interface of Cd<sub>x</sub>Mg<sub>1−x</sub>Se (x = 0.125) with In<sub>x</sub>Ga<sub>1−x</sub>As (x = 0.8125) (substrate: GaP(001)) by ML-HSE06+SOC (remark: this method failed a lab check) => band offset CBM(In<sub>0.8125</sub>Ga<sub>0.1875</sub>As) − CBM(Cd<sub>0.125</sub>Mg<sub>0.875</sub>Se) -0.54 eV
KBaAsO<sub>4</sub> [Pnma, no. 62], neutral V<sub>O</sub> center, O-rich by ML-DFT (r2SCAN) => defect formation enthalpy ΔH<sub>f</sub> 2.87 eV
CoRuSiP [Pmn2<sub>1</sub>, no. 31] by ML-DFT (r2SCAN) => B<sub>0</sub> 217 GPa
monolayer bismuth oxybromide in contact with hafnium(0001) by ML-r2SCAN+rVV10 with HSE06 band edges (remark: this method failed a lab check) => barrier height Φ<sub>Bn</sub> -0.69 eV
KFrBi2SnSe3S2 [R3m] by ML-r2SCAN+rVV10 => B<sub>0</sub> 37.5 GPa
Ag2ZnSiSe4 [Pmn21] by ML-r2SCAN+rVV10, quasi-harmonic to first order => mean linear thermal expansion coefficient at 300 K from r2SCAN 7.9 10⁻⁶/K
lithium niobate (11−20)/copper(111) interface by ML-r2SCAN+rVV10 with HSE06 band edges => barrier height Φ<sub>Bn</sub> 0.84 eV
UGaHgI<sub>2</sub>O<sub>7</sub> [Pnma, no. 62] by ML-r2SCAN+rVV10 => E<sub>f</sub> -1.51 eV/atom
AgInZrS<sub>4</sub> [Imma, no. 74], (101)-oriented surface by ML-r2SCAN+rVV10 => ionization energy 5.28 eV
Y<sub>2</sub>TeSe<sub>2</sub> [Immm, no. 71], (001)-oriented surface by ML-r2SCAN+rVV10 => ionization energy 6.07 eV
interface of Al<sub>x</sub>Ga<sub>1−x</sub>Sb (x = 0.9375) with In<sub>x</sub>Al<sub>1−x</sub>Sb (x = 0.625) (substrate: InAs(001)) by ML-HSE06+SOC (remark: this method failed a lab check) => band offset VBM(Al<sub>0.9375</sub>Ga<sub>0.0625</sub>Sb) − VBM(In<sub>0.625</sub>Al<sub>0.375</sub>Sb) -0.43 eV
Cu<sub>5</sub>SnTe<sub>5</sub> [C2/m, no. 12] by ML-DFT (r2SCAN) => intraband plasma frequency 3.44 eV
PdSn3 on Si(001), with segregated Be by ML-DFT (r2SCAN) => γ<sub>int</sub> 0.74 J m⁻²
BaSr<sub>7</sub>As<sub>4</sub>S<sub>2</sub> [I-42d, no. 122] by ML-r2SCAN+rVV10 => modulus of elasticity in shear 27.1 GPa
NiSb2 on c-BN(110) by ML-r2SCAN with HSE06 band edges (remark: this method failed a lab check) => barrier height Φ<sub>Bn</sub> 2.60 eV
Sr(SCN)<sub>2</sub> (strontium thiocyanate) [C2/c, no. 15], (001)-oriented surface by ML-DFT (r2SCAN) => ionization energy 6.98 eV
Na<sub>4</sub>SiO<sub>4</sub> (sodium orthosilicate) [P2<sub>1</sub>/c, no. 14] by ML-hybrid DFT (HSE06) => estimated energy band gap 5.00 eV
monoclinic iron(III) sulfate by ML-hybrid DFT (HSE06) => clamped-ion dielectric permittivity ε(∞) 3.05
Fe<sub>13</sub>Ti<sub>7</sub>F<sub>30</sub> [P1, no. 1] by ML-r2SCAN+U => effective mass of a hole (m*<sub>h</sub>) 22.5 mₑ
SiTiON glass (31.5 at.% Si, 2.4 at.% Ti, 62.8 at.% O and 3.3 at.% N) by ML-r2SCAN+rVV10 (remark: a learned potential made the glass) => elastic modulus (E) 74 GPa
amorphous Ni69Au20B11 by ML-DFT (r2SCAN) (remark: a learned potential made the glass; the modulus is about 15% above a fully relaxed glass's) => elastic modulus (E) 95 GPa
LaYPdCu [F-43m, no. 216] by ML-DFT (r2SCAN) => modulus of elasticity in shear 22.3 GPa
interface of In<sub>0.4375</sub>Ga<sub>0.5625</sub>As<sub>0.75</sub>P<sub>0.25</sub> with Al<sub>0.5</sub>Ga<sub>0.5</sub>As<sub>0.5625</sub>Sb<sub>0.4375</sub> (substrate: In<sub>0.375</sub>Al<sub>0.625</sub>As(001)) by ML-HSE06+SOC (remark: this method failed a lab check) => band offset CBM(Al<sub>0.5</sub>Ga<sub>0.5</sub>As<sub>0.5625</sub>Sb<sub>0.4375</sub>) − CBM(In<sub>0.4375</sub>Ga<sub>0.5625</sub>As<sub>0.75</sub>P<sub>0.25</sub>) 0.79 eV
interface of potassium tantalate with Ba<sub>x</sub>Sr<sub>1−x</sub>TiO<sub>3</sub> (x = 0.5) (substrate: PbSn<sub>0.5</sub>Ti<sub>0.5</sub>O<sub>3</sub>(001)) by an ML model of a dielectric-dependent hybrid+SOC (remark: this method failed a lab check) => band offset VBM(KTaO<sub>3</sub>) − VBM(Ba<sub>0.5</sub>Sr<sub>0.5</sub>TiO<sub>3</sub>) -0.37 eV